Estimates for ideal, clean interfaces

crystal & method & remark & interfacial work of separation [J m-2] \\
\hline
interface between Pb(001) and SiC(11$\bar{2}$0) (4H structure) & ML-predicted r²SCAN+rVV10 & this method failed its lab check & 1.31 \\
film of TaB$_2$(10$\bar{1}$1) on ErMg(110) & ML-predicted r²SCAN+rVV10 & - & 2.94 \\
film of SrHfO$_3$(010) on ZnAl$_2$O$_4$(100) & ML-predicted r²SCAN+rVV10 & - & 2.49 \\
film of TaO$_2$(110) on ZnCl$_2$(100) & ML-predicted r²SCAN+rVV10 & this method failed a lab check: work of separation & 1.06 \\